orthorhombic Cu5S7 (#25) by ML-r²SCAN -> universal anisotropic index 1.06
AlSb2 (C2/c) by ML-r2SCAN+rVV10 -> universal anisotropic index 0.84
monoclinic AgAu4Ca3In2Rh2 (#12) by ML-r²SCAN -> universal anisotropic index 0.92
NaMgF3 (Cmcm) by ML-r²SCAN -> universal anisotropic index 0.64
tetragonal MnZn (#123) by ML-r²SCAN -> universal anisotropic index 1.86
triclinic CuMgO8P2Sr (#2) by ML-r²SCAN -> universal anisotropic index 0.87
tetragonal BaCu8Zn4 (#139) by ML-r²SCAN -> universal anisotropic index 2.62
TiNb2Ge2 (P4/mbm) by ML-r²SCAN -> universal anisotropic index 0.149
triclinic GeS5Sc2 (#2) by ML-r2SCAN+rVV10 -> universal anisotropic index 1.27
triclinic Ag3P6SbSr3V3 (#1) by ML-r²SCAN -> universal anisotropic index 0.82
monoclinic OS5Y4 (#12) by ML-r2SCAN+rVV10 -> universal anisotropic index 0.59
Lu6MoO12 (Fddd) by ML-r²SCAN -> universal anisotropic index 0.35
tetragonal AgGa3Sn12Sr4 (#107) by ML-r²SCAN -> universal anisotropic index 2.9
tetragonal Ge2IrRhY (#129) by ML-r²SCAN -> universal anisotropic index 0.114
rhombohedral C2CaFe6InRu2Si2 (#160) by ML-r²SCAN -> universal anisotropic index 0.38
monoclinic Cr2MnO6Ti (#14) by ML-r2SCAN+U -> universal anisotropic index 0.186
tetragonal AgAl2Mg8 (#123) by ML-r²SCAN -> universal anisotropic index 0.51
tetragonal Ti2CH (#123) by ML-r²SCAN -> universal anisotropic index 0.240
orthorhombic CuLa (#63) by ML-r2SCAN+rVV10 -> universal anisotropic index 2.61
LaCrMgC2 (I-4m2) by ML-r²SCAN -> universal anisotropic index 0.81
orthorhombic Er2InNi2 (#71) by ML-r²SCAN -> universal anisotropic index 0.67
trigonal Bi2Sc3Se (#164) by ML-r²SCAN -> universal anisotropic index 0.83
Sc6FeZn2 (P-62m) by ML-r²SCAN -> universal anisotropic index 0.48
ScMgPdMn (F-43m) by ML-r²SCAN -> universal anisotropic index 1.49
monoclinic CaHg3S8Ti2 (#6) by ML-r²SCAN -> universal anisotropic index 1.75
monoclinic Ga4Mn3 (#12) by ML-r²SCAN -> universal anisotropic index 0.72
monoclinic B5LaNiO10 (#14) by ML-r2SCAN+U -> universal anisotropic index 0.52
orthorhombic Hf8MgTe6 (#59) by ML-r²SCAN -> universal anisotropic index 0.77
Er(OH)2F (P21/m) by ML-r2SCAN+rVV10 -> universal anisotropic index 0.86
trigonal NaTe2Y (#164) by ML-r2SCAN+rVV10 -> universal anisotropic index 0.38
cubic DyLu (#225) by ML-r²SCAN -> universal anisotropic index 0.99
monoclinic Cu2IrO3 (#9) by ML-r²SCAN -> universal anisotropic index 3.2